Q: What does ML-r2SCAN+rVV10 with HSE06 band edges give for Rb2SnCl6(110) (Fm-3m) contacted by BaPd(010) (Cmcm) (remark: this method failed a lab check)?
A: The electron barrier is 0.00 eV.

Q: What does an ML model of a dielectric-dependent hybrid+SOC give for YAl0.5Sc0.5O3/SrTiO3 on SrGeO3(001) (remark: this method failed a lab check)?
A: The electron barrier from the first layer into the second is -2.98 eV.

Task: estimate the ML-r2SCAN+rVV10 with HSE06 band edges result for the BaO(100) (Fm-3m)/SnNb2O6(100) (C2/c) heterojunction.
Answer: valence offset (film less substrate) -0.11 eV

Q: What does ML-HSE06 hybrid DFT give for PdPt3Sb8 [Cmmm]?
A: The predicted band gap is 0.00 eV.